Crystal & Space group & Method & Remark & Result \\
\hline
rhombohedral Te3 Zn2 & R-3m & ML-HSE06 & - & predicted E_gap 0.00 eV \\
Li2NiP2O7 & P21 & ML-r²SCAN+U, with HSE06's ε∞ & - & static ε_r 5.72 \\
Bi2Hf4N3 & P-1 & ML-r²SCAN+rVV10 & - & formation energy -1.36 eV/atom \\
Ag3Sn(100) [Pmmn] deposited on cobalt monosilicide (110) [P2_13] & - & ML-r²SCAN+rVV10 & this method failed a lab check & interface separation energy 2.01 J/m² \\